Surrogate-model predictions (not first-principles results).

Cu6Zn2Be in C2/m
functional: ML-r²SCAN
lowest plasma frequency: 7.87 eV

Mg$_{2}$CdS$_{3}$ in P2$_{1}$/c
functional: ML-r2SCAN with spin–orbit coupling
valence spin splitting: 0.00 meV

Li$_{10}$V$_{2}$ZnSn in P4mm
functional: ML-r²SCAN
lowest plasmon: 11.6 eV

NdSb$_{5}$ in P2$_{1}$/m, (010) facet
functional: ML-r²SCAN
tensile surface stress averaged over directions: 0.47 N/m

Na$_{2}$ZnBr$_{4}$ in I-42m
functional: ML-r2SCAN+rVV10
distance to the next valence band: 0.015 eV

MgZnO (Mg fraction 0.125)/AlGaN (Al fraction 0.4375) heterojunction grown on In$_{0.1875}$Ga$_{0.8125}$N(0001)
functional: ML-HSE06 with spin–orbit coupling
estimated second layer's gap: 3.34 eV

SiPtAu$_{6}$ in P4/mmm
functional: ML-r²SCAN
highest plasma frequency: 5.98 eV

cubic SrO(100) on trigonal SrMg$_{2}$N$_{2}$(10-11)
functional: ML-r2SCAN+rVV10
interface dipole: -0.77 eV

PrAg₃Al₄O₁₂ in #204
functional: ML-HSE06
birefringence: 0.016

Sr$_{2}$Ag$_{2}$Ga in C2/m
functional: ML-r²SCAN
resistivity times mean free path along best axis: 18.8 ×10⁻¹⁶ Ω m²

Ca$_{3}$Co$_{7}$Ni$_{6}$ in C2/m
functional: ML-r²SCAN
states at the Fermi level: 0.72 per eV per atom

Mn$_{2}$CrGe$_{2}$ in P4/nmm
functional: ML-r²SCAN
largest atomic moment: 3.86 μB